Crystal; Method; Density ρ [g cm⁻³]
a-Si₀.₈₁Ta₀.₁₄Sc₀.₀₅OxNy (N/(N+O) = 0.21); an ML model of a learned potential; 3.3